In place of calculations or measurements, all entries below give a machine-learned model's estimate of what the named method would yield. Some random noise has been added.

If you need the sequential binding energy (energy with which the preformed neutral cluster holds one further neutral interstitial) for interstitial S trapped by a vacancy with four As on neighbouring lattice sites in silicon, ML-predicted HSE06 gives 1.2 eV.
For the pair binding strength (energy by which the neutral pair lies below its separate neutral constituents) for the nearest-neighbour configuration of Y occupying one Si site and Re on the Si sublattice in Si, the ML-predicted HSE06 value is 2.58 eV.
If ML-predicted HSE06 is used for a vacancy with three Be on neighbouring lattice sites in Si (Fd-3m) with interstitial Nb attached, the resulting trap binding energy (last interstitial only, all species neutral, positive if trapped) is 2.31 eV.
For the Au_i defect immediately neighbouring the Au_i defect in SiGe, ordered as zinc blende (the real alloy is random), the ML-predicted HSE06 association energy (energy released on pairing, with all species neutral) is about 1.69 eV.
If you need the binding energy (separated minus paired, all defects neutral) for a single Cr atom replacing Ge paired with one Co atom in place of a host Si atom at nearest-neighbour distance in SiGe, ordered as zinc blende (the real alloy is random), ML-predicted HSE06 gives about 1.8 eV.
At the ML-predicted HSE06 level, the binding energy of the added interstitial for germanium containing one Pd atom in an interstitial position attached to the vacancy-centred Sb2V cluster (remark: all defects neutral) is 2.13 eV.
